Mo-terminated Mo3Si(001)/Cu3Au(111) interface / ML-r²SCAN+rVV10 (remark: this method failed a lab check) / interfacial cleavage energy 3.23 J m-2
Ti2N(101)/CoAl(110) interface / ML-r²SCAN+rVV10 (remark: this method failed a lab check) / interfacial cleavage energy 3.06 J m-2
Pd(001) on Al-ended LiAlO2(101) (γ-LiAlO2 structure) / ML-r²SCAN+rVV10 (remark: this method failed a lab check) / interfacial cleavage energy 1.48 J m-2
SrHfO3(001)/Fe(110) interface / ML-r²SCAN+rVV10 (remark: this method failed a lab check) / interfacial cleavage energy 1.78 J m-2
La2SiO5(100)/Cu(111) interface / ML-r²SCAN+rVV10 (remark: this method failed a lab check) / interfacial cleavage energy 0.91 J m-2
Rh(111) on Al-ended Ti3AlC2(0001) (312 MAX structure) / ML-r²SCAN+rVV10 (remark: this method failed a lab check) / interfacial cleavage energy 4.93 J m-2
bixbyite-structured In2O3(110)/La(111) interface / ML-r²SCAN+rVV10 (remark: this method failed a lab check) / interfacial cleavage energy 3.16 J m-2
Sn(100) on CaZrO3(001) (orthorhombic perovskite structure) / ML-r²SCAN+rVV10 (remark: this method failed a lab check) / interfacial cleavage energy 0.75 J m-2
Rh(111) on Cu2O(111) (cuprite structure) / ML-r²SCAN+rVV10 (remark: this method failed a lab check) / interfacial cleavage energy 2.43 J m-2
β-gallia-structured Ga2O3(100)/CuAu(101) interface / ML-r²SCAN+rVV10 (remark: this method failed a lab check) / interfacial cleavage energy 0.74 J m-2
Pd(001) on Zr-ended ZrB2(0001) (aluminium diboride structure) / ML-r²SCAN+rVV10 (remark: this method failed a lab check) / interfacial cleavage energy 5.61 J m-2
WB(110)/Fe(110) interface / ML-r²SCAN+rVV10 (remark: this method failed a lab check) / interfacial cleavage energy 4.39 J m-2
4H-structured SiC(10−10)/Mo(110) interface / ML-r²SCAN+rVV10 (remark: this method failed a lab check) / interfacial cleavage energy 4.08 J m-2
La2SiO5(−101)/Pb(001) interface / ML-r²SCAN+rVV10 (remark: this method failed a lab check) / interfacial cleavage energy 0.45 J m-2
Ta2O5(111)/Rh(001) interface / ML-r²SCAN+rVV10 (remark: this method failed a lab check) / interfacial cleavage energy 1.43 J m-2
C-terminated W2C(110)/CuZn(110) interface / ML-r²SCAN+rVV10 (remark: this method failed a lab check) / interfacial cleavage energy 2.49 J m-2
SnO2(110)/Zn(0001) interface / ML-r²SCAN+rVV10 (remark: this method failed a lab check) / interfacial cleavage energy 1.12 J m-2
CaO(001)/AgMg(110) interface / ML-r²SCAN+rVV10 (remark: this method failed a lab check) / interfacial cleavage energy 0.71 J m-2
CeO2(111)/Cr(110) interface / ML-r²SCAN+rVV10 (remark: this method failed a lab check) / interfacial cleavage energy 2.57 J m-2
Bi2O3(−101)/AgMg(110) interface / ML-r²SCAN+rVV10 (remark: this method failed a lab check) / interfacial cleavage energy 0.97 J m-2
Ti-terminated Ti2AlN(0001)/Cr(110) interface / ML-r²SCAN+rVV10 (remark: this method failed a lab check) / interfacial cleavage energy 4.76 J m-2
Sr(001) on Al2O3(100) (β-gallia structure) / ML-r²SCAN+rVV10 (remark: this method failed a lab check) / interfacial cleavage energy 0.45 J m-2
InTaO4(010)/V(110) interface / ML-r²SCAN+rVV10 (remark: this method failed a lab check) / interfacial cleavage energy 3.12 J m-2
β-gallia-structured Al2O3(100)/Al3Sc(111) interface / ML-r²SCAN+rVV10 (remark: this method failed a lab check) / interfacial cleavage energy 0.42 J m-2
ReO3(110)/In(101) interface / ML-r²SCAN+rVV10 (remark: this method failed a lab check) / interfacial cleavage energy 0.74 J m-2
Rh(111) on C(001) (diamond structure) / ML-r²SCAN+rVV10 (remark: this method failed a lab check) / interfacial cleavage energy 4.11 J m-2
ReB2(10−10)/RuAl(110) interface / ML-r²SCAN+rVV10 (remark: this method failed a lab check) / interfacial cleavage energy 4.85 J m-2
MgAl2O4(001)/Cu(111) interface / ML-r²SCAN+rVV10 (remark: this method failed a lab check) / interfacial cleavage energy 0.74 J m-2
RuSi(110)/Ag(001) interface / ML-r²SCAN+rVV10 (remark: this method failed a lab check) / interfacial cleavage energy 2.31 J m-2
NiGe(011)/CuZn(110) interface / ML-r²SCAN+rVV10 (remark: this method failed a lab check) / interfacial cleavage energy 2.27 J m-2
La(111) on LaGaO3(120) (orthorhombic perovskite structure) / ML-r²SCAN+rVV10 (remark: this method failed a lab check) / interfacial cleavage energy 2.27 J m-2
polar orthorhombic hafnia-structured ZrO2(110)/La(111) interface / ML-r²SCAN+rVV10 (remark: this method failed a lab check) / interfacial cleavage energy 1.89 J m-2